ML estimates for real and hypothetical materials (not first-principles results).

With ML-DFT-r2SCAN, we obtain for Ti8HfY7N12 (P-4m2) a colour parameter L* of 72.6. Calculations on PtMoV4 (P4/mmm) with ML-DFT-r2SCAN yield a lowest-energy plasmon of 11.4 eV. With ML-DFT-r2SCAN, we obtain for SnIr2AuSb (P2_1/m) a daylight transmission at 10 nm thickness of 27.1 %. With ML-DFT-r2SCAN, we obtain for Y4N2S2Se (C2/m) a hole polaron stabilization energy of 78 meV.